Surrogate-model predictions

ML-predicted HSE06 gives a complex of interstitial F and the Re_Hf substitutional defect at nearest-neighbour separation in monoclinic HfO2 (remark: shallow levels aren't counted) a -1/-2 level, VBM-referenced of 5.02 eV.